Neural-network predictions for known or invented materials (not first-principles results)

We ran ML-r2SCAN meta-GGA on Hf4CoNi2Pd (R-3m) and found that its elastic constant (C33) is 237 GPa.
We ran ML-r2SCAN meta-GGA on V₂Ga₄Ni₅As₁₂ (P-4m2) and found that its elastic constant (C33) is 171 GPa.
We ran ML-r2SCAN meta-GGA on YMnTeO6 (P-31c) and found that its elastic constant (C33) is 182 GPa.
When NaScTe₂ (P2₁/c) is calculated with ML-r2SCAN meta-GGA, the elastic constant (C33) is 59 GPa.
When SrCa₃IrSe₆ (C2) is calculated with ML-r2SCAN meta-GGA, the elastic constant (C33) is 87 GPa.
When La3Ag4In2Ga2 (P-3m1) is calculated with ML-r2SCAN meta-GGA, the elastic constant (C33) is 83 GPa.
When CoRh4Pt4 (P3m1) is calculated with ML-r2SCAN meta-GGA, the elastic constant (C33) is 414 GPa.
We ran ML-r2SCAN+rVV10 on C₁₂H₈F₂N₄Cd (Fdd2) and found that its elastic constant (C33) is 26 GPa.
When CaSn₂As₂ (R-3m) is calculated with ML-r2SCAN+rVV10, the elastic constant (C33) is 68 GPa.
When TaCu₃Zn₂ (P4/mmm) is calculated with ML-r2SCAN meta-GGA, the elastic constant (C33) is 174 GPa.
We ran ML-r2SCAN meta-GGA on Sc5W2Cr (Fmmm) and found that its elastic constant (C33) is 130 GPa.
We ran ML-r2SCAN meta-GGA on Mn₄NiF₅ (I4/m) and found that its elastic constant (C33) is 156 GPa.